Predictions of a model fitted to DFT for possibly hypothetical materials (not simulated directly):

We ran ML-r²SCAN+U and HSE06 on SnVF4 [Cmmm] and found that its reflectivity below the band gap is 0.072.

We ran ML-HSE06 on Sr6Zn4Cu5Si6O27 [P-1] and found that its reflectivity below the band gap is 0.077.

We ran ML-r²SCAN on SrHg2(CO3)2F2 [Cmcm] and found that its reflectivity below the band gap is 0.078.

When Na3Ac2(BO3)3 [Amm2] is calculated with ML-HSE06, the reflectivity below the band gap is 0.0652.

When InAsO4 (indium arsenate) [I-4] is calculated with ML-r²SCAN, the reflectivity below the band gap is 0.0592.

When Cs2Ca3S4 [Fmmm] is calculated with ML-HSE06, the reflectivity below the band gap is 0.101.

When MgBeGeB5 [Cmce] is calculated with ML-HSE06, the reflectivity below the band gap is 0.259.

When CaLuSc3O7 [P3] is calculated with ML-HSE06, the reflectivity below the band gap is 0.107.

We ran ML-r²SCAN+U and HSE06 on Ni4Ru3Pt3O16 [P-1] and found that its reflectivity below the band gap is 0.215.

When NaTiOF3 [P21/c] is calculated with ML-r²SCAN and HSE06, the reflectivity below the band gap is 0.0563.

We ran ML-HSE06 on Pr2ScTaO7 [P21] and found that its reflectivity below the band gap is 0.120.

When Mg2Mo3O8 [P63mc] is calculated with ML-r²SCAN+U and HSE06, the reflectivity below the band gap is 0.159.

We ran ML-HSE06 on ordered Ge0.5Si0.5F3 [C2/c] and found that its reflectivity below the band gap is 0.0444.

We ran ML-r²SCAN+U and HSE06 on KCrV2O7 [P2/c] and found that its reflectivity below the band gap is 0.117.

We ran ML-HSE06 on MgSe (magnesium selenide) [Fm-3m] and found that its reflectivity below the band gap is 0.171.

We ran ML-r²SCAN on Sr3InCoO6 [R-3c] and found that its reflectivity below the band gap is 0.126.